Approximate values: calculated results with some random noise added.

Estimated acceptor level (-/0) above Ev for a defect pair of Sc on the Hf site and Ti on the Hf site (Sc_Hf–Ti_Hf) in ferroelectric orthorhombic HfO2 (approximate r²SCAN): -0.2 eV.
Note that the approximate r2SCAN+rVV10 with HSE06 band edges conduction band offset of SnS with respect to PtS2 for monolayer SnS stacked on monolayer PtS2 is 0.58 eV.
Method: approximate HSE06; property: binding energy Eb (> 0 is attractive) for neutral pair from neutral constituents; structure: a defect pair of B on the Ga site and Cd on the Ga site (B_Ga–Cd_Ga) in wurtzite GaN (P6_3mc); value: about 0.59 eV.
With exchange and correlation described by approximate HSE06, the transition level (3-/0) below Ec for a defect pair of Mg on the In site and an In vacancy (Mg_In–V_In) in cubic InP (F-43m) (remark: Mg_In–v_In(0) can rearrange into a lower defect; the host may rearrange around Mg_In–v_In(0); Mg_In–v_In can rearrange into a lower defect) is about -0.20 eV.
We report the approximate r²SCAN three-dimensional migration energy for Na interstitial migration in tetragonal TiSrO3 (q = +1) as 0.48 eV.
Turning to Mo on InGaP2(110) (remark: this method failed a lab check: a barrier's change between two contacts on one III–V crystal; this method failed a lab check: a barrier's change between two nitrides or other such compounds on Si or Ge), the approximate r2SCAN with HSE06 band edges p-type Schottky barrier amounts to 0.55 eV.
Our approximate HSE06+SOC estimate of the conduction band offset of MgS with respect to ZnSe0.9375Te0.0625 for the ZnTe0.0625Se0.9375/MgS heterojunction on a (001) GaAs substrate is about 0.63 eV.
For the trigonal SiO2 (10-10)/hexagonal MoS2 (0001) heterojunction, the valence band offset of SiO2 with respect to MoS2 expected from approximate r2SCAN+rVV10 with HSE06 band edges is -4.13 eV.
If approximate PBE0 is used for a defect pair of La on the Zr site and Ta on the Hf site (La_Zr–Ta_Hf) in ZrHfO4 (Pc, an ordered alloy) (remark: some electrons of La_Zr–Ta_Hf(-4) may be the host's own), the resulting transition level (4-/-) above Ev is 5.23 eV.
Result for La on Al's site in alpha-Al2O3 (R-3c), approximate r²SCAN level, double donor level (+/2+) above Ev: -0.06 eV.
The approximate r²SCAN upper bound to the energy barrier for 2D migration in the (0 0 1) plane for N interstitial migration in ordered ferroelectric ZrHfO4 (q = +3) is about 1.1 eV.
Question: For the Ge/Si(110) heterojunction with Na incorporated interstitially at the interface (0.8×10¹⁴ per cm²), what is the E_seg (from bulk Si) in approximate r²SCAN? Answer: -0.4 eV.
What does approximate PBE0 give for the donor level (0/+) above Ev of a defect pair of Si on the In site and Zn on the In site (Si_In–Zn_In) in bixbyite In2O3 (Ia-3)? about 1.27 eV.
Approximate HSE06 predicts the transition level (2-/0) below Ec for a defect pair of Ca on the Y site and Si on the Y site (Ca_Y–Si_Y) in cubic Y2O3 to be 0.24 eV.
Q: What is the approximate r²SCAN three-dimensional migration energy for vacancy-assisted diffusion of substitutional Ag on Zr sites in rock-salt ZrN? A: 2.45 eV.
Note on β-Co (100) deposited on Cs2PtC2 (11-20) (remark: this method failed a lab check: work of separation): work of separation per unit area with approximate r2SCAN+rVV10 is 1.21 J/m².
According to approximate r²SCAN, the activation energy for diffusion for Ta migration by the vacancy mechanism in W (Im-3m, bcc, on W's site, paired with a vacancy of W) equals 5.2 eV.
